Learned estimates of DFT results for possibly hypothetical materials (not first-principles results)

We ran ML-r²SCAN + SOC on Cs4Rb3NaH8 [R-3m] and found that its k-linear conduction-band spin-splitting coefficient is 0.0000 eV Å. When X1-yttrium oxyorthosilicate (for T = 300 K) is calculated with ML-DFT-r2SCAN, the lattice thermal conductivity at a crystallite size of 100 nm is 2.32 W m-1 K-1. When Ba3CaB24 [P4/mmm] is calculated with ML-DFT-r2SCAN, the universal elastic anisotropy index is 0.70. We ran ML-r²SCAN+rVV10 with HSE06 band edges on Li at an interstitial site in CsNaPaCl6 [P-31c, no. 163] (in the growth limit that most favours this defect) (remark: further charges may be stable) and found that its charge-state 0 formation energy (E_F at the VB maximum) is 1.22 eV. When Pt on Al's site in CaAl2O4 [P21/c] is calculated with ML-r²SCAN, against HSE06's band edges, the deepest defect level measured from the nearest band edge is 2.85 eV. When Ba2FeGe2 [C2/m] is calculated with ML-DFT-r2SCAN, the small-sphere absorption in water over the 700–1350 nm range is 4.98 μm²/μm³. We ran ML-r²SCAN+U+rVV10 on Cs2NaMoBr6 [Fm-3m] and found that its magnon energy bandwidth is 1.56 meV. We ran ML-r²SCAN+rVV10 on Rb3LaCl6 [R-3, no. 148] and found that its E(VB) − E(VB−1) is 0.000 eV. When Li9Ti3Cu2IrO14 [P-1, no. 2] is calculated with ML-DFT-r2SCAN, the site magnetic moment (max.) is 0.59 Bohr magnetons. We ran ML-DFT-r2SCAN on ScBe3Ga2 [P6/mmm, no. 191] and found that its universal elastic anisotropy index is 0.114. We ran ML-DFT-r2SCAN on LaYRu4Si4 [P4mm] and found that its spectral width of the hyperbolic regime is 0.000 eV. When Cs3B3Se10 [P321, no. 150] is calculated with ML-r²SCAN + SOC, the k-linear spin-splitting coefficient of the valence band is 0.1196 eV Å.